ML-r²SCAN+rVV10 gives trigonal Ho2O2Se (01-11)/orthorhombic Bi2TeO5 (100) an interface dipole potential of 0.66 eV.

ML-r²SCAN+rVV10 gives LaY2Se4 (space group Cmcm) a universal elastic anisotropy index of 0.62.